Rough figures, taken from calculations and perturbed at random

approximate r2SCAN predicts that Mo_Ti with a neighbouring V_Ti in TiSi2 (space group Fddd) (C54) (remark: In r2SCAN the search met a form with two or more host atoms on other elements' sites, 1.2 eV under the path's top) has a rate-limiting migration barrier (in all three dimensions) of 5.12 eV.
approximate HSE06 gives B_i^+3 in InGaZnO4 (space group P2/m) (ordered crystalline) a rate-limiting migration barrier (along [0 1 0]) of 1.29 eV.
approximate r2SCAN gives vacancy-mediated As_Ge (V_Ge partner) carrying total charge -2 in Ge (diamond-cubic, unpaired electrons: 1) (remark: At the lowest form or the saddle a carrier is only weakly bound, and spreads over much of the supercell; The program warned of excitonic_instability at the lowest form or on the highest hop, so an electronic state may not be the lowest) a diffusion barrier (in all three dimensions) of 0.71 eV.
approximate HSE06 predicts that diffusing Zn interstitials in charge state +2 in zinc-blende AlAs has a rate-limiting migration barrier (in all three dimensions) of 0.29 eV.
approximate r2SCAN gives cobalt migration by the interstitial mechanism in ZnS (space group F-43m) (zinc-blende, charge +1, unpaired electrons: 2) a rate-limiting migration barrier (in all three dimensions) of 1.1 eV.
approximate DFT-r2SCAN predicts that vanadium interstitial migration in rutile SnO₂ (space group P4₂/mnm, No. 136) (charge state +3, unpaired electrons: 2) has a barrier to migration in the [0 0 1] direction of 1.07 eV.
approximate HSE06 gives diffusing Au interstitials in the +1 charge state in GaN (wurtzite) a hopping barrier for long-range diffusion (within the (0 0 1) plane) of 1.24 eV.
approximate r2SCAN gives W(Ti) diffusing via V(Ti), q = -2 in rutile TiO2 a kinetic barrier to long-range diffusion (along [0 0 1]) of 2.78 eV.
approximate r2SCAN gives mobile interstitial H in charge state -1 in SiGe (space group F-43m) (ordered zinc-blende) a diffusion barrier (in all three dimensions) of 0.72 eV.
approximate r2SCAN predicts that Ru interstitial [+2] in GeO2 (rutile) has a migration enthalpy (along [1 0 0]) of 2.55 eV.
approximate HSE06 gives mobile interstitial Ni with charge 0 in BN (hexagonal) a migration barrier (within the (0 0 1) plane) of 0.48 eV.
approximate r2SCAN predicts that aluminum migration by the interstitial mechanism in ZnO (space group P63mc) (wurtzite, charge +3) (remark: In r2SCAN a form with the displaced host atom further from the guest, or the host further rearranged, lies up to 0.3 eV below the lowest compact form) has a long-range migration barrier (within the (0 0 1) plane) of 1.35 eV.
approximate HSE06 predicts that migration of interstitial gallium in InP (space group F-43m) (zinc-blende, charge +3) has a migration energy (in all three dimensions) of 1.23 eV.
approximate r2SCAN gives Sn_Si–V_Si pair in the -1 charge state in Si (space group Fd-3m) (diamond-cubic, unpaired electrons: 1) a diffusion barrier (in all three dimensions) of 1.48 eV.
approximate r2SCAN predicts that interstitially diffusing H with charge -1 in C (diamond-cubic) has a rate-limiting migration barrier (in all three dimensions) of 2.36 eV.
approximate r2SCAN gives interstitial Zr, q = +4 in garnet Y3Al5O12 (remark: In r2SCAN a form with the displaced host atom further from the guest, or the host further rearranged, lies up to 0.2 eV below the lowest compact form) a migration barrier (in all three dimensions) of 1.91 eV.
approximate r2SCAN predicts that substitutional Fe on the Al sublattice diffusing with a Al vacancy in the -3 charge state in α-Al2O3 (unpaired electrons: 5) (remark: 1 of the search's elastic bands or relaxations gave no result, which could hide a lower path) has a migration energy (in all three dimensions) of 2.5 eV.
approximate HSE06 gives Si on the Zr site paired with a Zr vacancy carrying total charge -4 in ZrO2 (space group P21/c) (monoclinic) a migration barrier (within the (0 1 -1) plane) of 5.05 eV.
approximate r2SCAN predicts that interstitial Ru with charge +1 in YF3 (space group Pnma) (orthorhombic, unpaired electrons: 1) has a kinetic barrier to long-range diffusion (along [0 1 0]) of 1.43 eV.
approximate HSE06 predicts that Cd-site Cu with an adjacent Cd vacancy in charge state -3 in CdTe (space group F-43m) (zinc-blende) (remark: The guest and the vacancy have formal charges of one sign, so they may repel, and be kept together only by the definition) has a hopping barrier for long-range diffusion (in all three dimensions) of 1.5 eV.
approximate r2SCAN predicts that Cr in interstitial configuration in charge state +1 in 4H-SiC (unpaired electrons: 1) (remark: If the spin changes on the way, to 3 unpaired electrons, the barrier in r2SCAN could be as low as 3.01 eV; If the spin changes on the way, to 3 unpaired electrons, the barrier in HSE06 could be as low as 3.01 eV; If the spin changes on the way, to 5 unpaired electrons, the barrier in r2SCAN in the smaller cell could be as low as 3.12 eV) has an energy barrier for diffusion (excluding formation) (within the (0 0 1) plane) of 3.54 eV.
approximate r2SCAN predicts that diffusing Ru interstitials carrying total charge +1 in SnO (tetragonal, unpaired electrons: 1) (remark: The search reached its limit of time before it had tried every likely hop, so a lower path is likelier than usual) has an activation energy for migration (within the (0 0 1) plane) of 0.82 eV.
approximate HSE06 gives the -1 state of H on interstitial sites in cuprite Cu2O (remark: The lowest form's or the saddle's largest moves, in the smaller cell and then in HSE06, add up to over 0.8 Å, so HSE06's value is less sure) a migration enthalpy (in all three dimensions) of 0.19 eV.